Rough figures, taken from calculations and perturbed at random

When P on Si's site next to a vacancy of Si in α-quartz SiO2 (P3221) is calculated with approximate HSE06 (remark: P_Si–v_Si(+1) may not be converged), the transition level above valence band (+1/0) is 2.87 eV.

We ran approximate HSE06 on the O–H complex (O_N–H_i) in β-silicon nitride (remark: the host may rearrange around O_N–H_i(0)) and found that its transition level above valence band (+2/0) is 1.39 eV.

We ran approximate HSE06 on the Pt–C complex (Pt_Si–C_i) in silicon (remark: Pt_Si–C_i(0) can rearrange into a lower defect; the host may rearrange around Pt_Si–C_i(0); Pt_Si–C_i can rearrange into a lower defect) and found that its binding energy (positive if they attract) (between neutral defects) is 1.44 eV.

When diffusion of interstitial Zn in silicon carbide (P6_3mc) (4H, 2+ charge state) is calculated with approximate r2SCAN, the migration barrier (within the (0 0 1) plane) is 1.17 eV.

We ran approximate HSE06 on the C–Ca complex (CAl–CaAl) in alpha-alumina (R-3c) and found that its binding energy (positive if they attract) (C_Al(+1) + Ca_Al(-1) → C_Al–Ca_Al(0)) is 1.53 eV.

When O on S's site next to Re on W's site in 2H-WS2 (P63/mmc) is calculated with approximate HSE06 (remark: the donor level of Re_W is probably too deep), the binding energy (positive if they attract) (O_S(0) + Re_W(+1) → O_S–Re_W(+1)) is -0.47 eV.

When S on O's site next to a vacancy of Ga in beta-Ga2O3 (C2/m) is calculated with approximate HSE06 (remark: S_O–v_Ga can rearrange into a lower defect), the transition level above valence band (0/-1) is 2.97 eV.